Machine-learning estimates, not calculations

ML-predicted r²SCAN+rVV10 gives the hexagonal Zn(0001)/D022 NbGa$_{3}$(101) interface a work of separation of 2.08 J/m².